Properties predicted by machine learning for possibly hypothetical materials (not first-principles results).

formula; symmetry; method; r2SCAN electronic dielectric constant
AgAlSiTe4; I-4; ML-r²SCAN; 8